Estimates, from a fitted model

Columns: ML-estimated enthalpy of formation [eV/atom]; ML-estimated incompressibility [GPa]
FeBMoO$_{6}$, -2.04 61
Mn2SnTe4, -0.40 27.9
CrMn$_{5}$O$_{8}$, -2.12 165
Ge$_{5}$Al$_{4}$, -0.06 70
GaHSe, -0.37 21.3
Mn$_{3}$Co$_{7}$, -0.11 155
K$_{4}$SnO$_{3}$, -1.52 26.8
CsSb$_{2}$ (P6$_{3}$/mmc, #194), -0.42 15.9
BaNd$_{2}$Fe$_{2}$Co$_{2}$Se$_{9}$, -1.19 50.1
Zn$_{6}$Mo$_{3}$As$_{2}$O$_{20}$, -1.80 60
Sm$_{2}$Fe$_{3}$Te$_{6}$, -0.82 42.0
ScAl$_{0.69}$Zn$_{2.31}$, -0.44 88
MoAsHBr₁₀, -0.47 9.3
Ba$_{2}$YNi$_{3}$O$_{7}$, -2.30 119
TaP0.6225As0.2075, -0.81 203
SiMn$_{2}$V, -0.43 181